Machine-learning estimates for possibly hypothetical materials (not calculations).

ML-r2SCAN with HSE06 band edges run on CaCdHf2O6 in R3, Cd on Hf's site, in the growth that favours it most (remark: further charges may be stable) finished: formation energy for E_F in the middle of the band gap = 0.84 eV
ML-r2SCAN run on Sn3Ca6Ba2 in P-62m, No. 189 finished: formation energy from the elements = -0.58 eV/atom
ML-r2SCAN+rVV10 run on amorphous Si0.79Sr0.21OxNy (N/(N+O) = 0.6) (remark: a learned potential made the glass) finished: energy of formation ΔE_f = -1.89 eV/atom
ML-r2SCAN with HSE06 band edges run on CuBO2 in I-42d, No. 122, Pr-on-Cu substitution, in the growth that favours it most (remark: further charges may be stable) finished: formation energy for E_F in the middle of the band gap = 5.59 eV
ML-r2SCAN run on AuMo in P4/nmm, No. 129, (001) slab finished: workfunction = 4.77 eV
ML-r2SCAN+rVV10 run on 1L-phosphorene/As (01-12) finished: W_ad (unrelaxed) = 0.39 J/m²
ML-r2SCAN run on Mg3Al2Se6 in R3 finished: G = 16.9 GPa
ML-r2SCAN run on BiNi2Hf2 in P4/mbm, No. 127, (210) slab finished: ΔE_ads(OOH) at the r²SCAN level = 1.84 eV
ML-HSE06 run on AlScLa2O6 in P2_1/c, No. 14 finished: low-frequency dielectric constant = 26.6
ML-r2SCAN run on At7H7Pb2C18N2O3 in P-1, (1-11) surface finished: E_vac − E_VBM = 5.40 eV
ML-r2SCAN run on Co15Sb4N6 in C2/m, No. 12, (20-1) slab finished: surface energy σ = 0.79 J/m²
ML-r2SCAN+rVV10 run on two-layer AlGeS3 slab (remark: this method failed a lab check) finished: interlayer separation energy = 0.250 J/m²
ML-r2SCAN run on Al alloyed with Ga (T = 750 K) finished: GB segregation free energy = -0.24 eV
ML-r2SCAN run on Pd4YNa3 in I4/mmm, No. 139, (104) slab finished: workfunction = 2.86 eV
ML-r2SCAN run on Ag2Pd2Sr in C2/m, No. 12 finished: formation energy from the elements = -0.32 eV/atom
ML-HSE06 run on Ca2AgBiS4 in Fmm2, interstitial H (remark: further charges may be stable) finished: (+/0) CTL above the VBM = 1.27 eV